Estimated by a model fitted to DFT

orthorhombic SrCO3(001) on a rhombohedral RbPrSe2(10-14) substrate by ML-estimated r2SCAN+rVV10 => ideal work of separation 0.57 J m⁻²
hexagonal La(0001) on a rhombohedral RbLaO2(0001) substrate by ML-estimated r2SCAN+rVV10 (remark: this method failed a lab check: work of separation) => ideal work of separation 0.26 J m⁻²